Estimates, from a fitted model

For each compound: ML-estimated band gap energy [eV]; ML-estimated fusion temperature [K]; ML-estimated total thermal conductivity [W/(m K)]; ML-estimated bulk modulus [GPa]
CdSe1.9Si0.1O5: 4.38 890 1.53 39.4
Ba0.99Ca0.01O: 4.26 2200 1.85 74
Al0.7908Ga1.1862Fe0.028Si0.995O5 (Pnma): 6.32 1800 6.0 168
RbBiS6: 1.74 770 0.73 19.2
Na2HgGe2Se5.76Te0.24: 2.07 790 0.53 23.8
Na2NiO3: 1.20 1100 5.3 92
YZnAs0.99P0.01O: 1.92 1800 3.04 88
NaFeBO3: 3.16 1300 2.65 86
Zn2NF: 3.28 1500 6.3 104
CoIr2O4: 1.98 1800 9.0 211
Ga2CuS4: 1.56 1200 3.14 60
LiBr0.8Cl0.2: 7.46 810 1.34 27.7
CsEuV6AsO19: 2.05 1200 2.04 59
Ga0.27In0.73N: 1.32 1700 31.8 143
Sb0.45Ce0.55SeI: 1.50 1100 0.57 24.4
Ca2MgMoO6: 2.75 2100 3.31 140
CsBiPbSe3: 0.70 1000 0.373 25.3
LiNaGdTaO5: 4.73 1800 1.85 99
Ge0.67Sn0.33S: 1.39 880 1.00 36.8
MgKBr3 (P63/mmc, #194): 6.14 790 0.82 19.0
CsPSe3 (P42/mnm): 2.05 750 0.81 10.9
CdPd2Se3: 0.72 1100 1.55 72
Sm4Te3Se4: 0.90 1600 2.55 56
Mg0.99Mn0.01H2O2: 5.84 1000 15.7 40.8